Wherever a method is named below, the value is a machine-learned estimate of what it would give, not a calculation or measurement. Some random noise has been added.

Next is a substitutional In atom at an interface site in the Ti2In5 (relaxed from COD 7222709)/Si(001) stack (remark: an idealized interface), where ML-r2SCAN puts the energy of segregation (dopant at the optimal interface site minus dopant in the semiconductor) at about -1.3 eV.
We report the ML-r2SCAN segregation energy (minimum dopant energy over interface sites minus its energy within the semiconductor) for the C-on-Si substitution where TiCu2Al meets Si(111) (remark: an idealized interface) as about -0.71 eV.
For reference, the ML-HSE06 stepwise interstitial binding energy for one Mo atom in an interstitial position attached to a single Be4V defect in Ge (Fd-3m) (remark: all defects neutral) is about 1.64 eV.
The short answer is that the ML-r2SCAN energy of segregation (dopant at the optimal interface site minus dopant in the semiconductor) for vanadium at an interstitial site at an interface site in the Pd (fcc)/SiGe(110) stack (remark: an idealized interface) is about -3.00 eV.
At the ML-r2SCAN level, the segregation energy (final minus initial energy as the dopant leaves the semiconductor interior for the best interface site) for interstitial Hf in the interfacial region of IrGe/Si(111) (remark: an idealized interface) is -3.87 eV.
ML-r2SCAN+rVV10 | Ta(110) on orthorhombic perovskite-type YAlO3(100) with 3.9e14 H atoms per square centimetre trapped beneath the film (remark: this method failed a lab check: a work of adhesion's change between two substrates) | relaxed separation work (lower of the values for leaving the impurity on the film or on the substrate) | 1.8 J/m²
For an interface holding a sheet density of 7.8e14 Zr atoms per cm² between Sr(111) and N-ended Ta2N(-12-11) (ε-Fe2N structure) (remark: not checked against measurements), ML-r2SCAN gives the interfacial work of separation (both surfaces relaxed, impurity retained by the one that binds it more strongly) as about 1.46 J/m².
The ML-r2SCAN value of the relaxed adhesion energy (work per area to split the interface, minimized over which surface keeps the impurity) for the Nb(110)/CrB-type NbB(111) interface with 2.4 atoms/nm² of Zr (remark: not checked against measurements) is about 3.21 J/m².
Within the ML-HSE06 approximation, the binding energy (energy released when two neutral defects form a neutral pair) for a pair of adjacent defects in SiGe comprising Au on the Si sublattice and an interstitial Cr atom takes the value about 1.6 eV.
Evaluating the binding energy (energy released when two neutral defects form a neutral pair) for monolayer MoSe2 with the Mo vacancy sitting right next to Cl occupying one Se site with ML-HSE06 gives 2.25 eV.
Modelling the nearest-neighbour configuration of one Cl atom in place of a host N atom and interstitial Zr in bulk hexagonal BN with ML-HSE06, one finds that the neutral-pair binding energy (positive when the pair is more stable than its separate neutral parts) is 2.4 eV.
Method: ML-HSE06; property: defect-pair binding energy; structure: the nearest-neighbour configuration of a single Re atom replacing Ge and the Zr_Ge substitutional defect in SiGe, ordered as zinc blende (the real alloy is random) (remark: all defects neutral); value: about 0.5 eV.
For the Sr_Si substitutional defect next to Nb at an interstitial site in zircon, ZrSiO4, ML-HSE06 gives the binding energy (drop in energy from two distant neutral defects to one neutral pair) as 8.35 eV.
Density functional theory with ML-r2SCAN puts the minimum segregation energy (interface minus semiconductor interior, at the most favourable site) for LaB6 on Si(001) with substitutional Ge on the Si site at the interface (remark: an idealized interface) at -0.3 eV.
With ML-r2SCAN, the best-site segregation energy for a single Mg atom replacing Si at the plane of contact between TiIr3 and Si(001) (remark: an idealized interface) is about -3.05 eV.
Modelling a film of In(101) on TaN-ended Ta2N(-12-11) (ε-Fe2N structure) with B impurities at 3.9e14 cm⁻² at the interface (remark: this method has passed no lab check, and failed one on pairs that react) with ML-r2SCAN+rVV10, one finds that the relaxed adhesion energy (work per area to split the interface, minimized over which surface keeps the impurity) is 1.9 J/m2.
Within the ML-HSE06 approximation, the binding energy of the added interstitial for a vacancy whose nearest neighbours include two As in silicon after capturing an interstitial Zr atom (remark: all defects neutral) takes the value 2.6 eV.
In ML-r2SCAN, the film-substrate work of separation (including relaxation, with the impurity remaining on the surface where it is more stable) associated with the Al(001)/MgB2(10-11) (aluminium diboride structure) interface after the addition of a sheet density of 7.4e14 B atoms per cm² (remark: not checked against measurements) is about 2.0 J/m2.
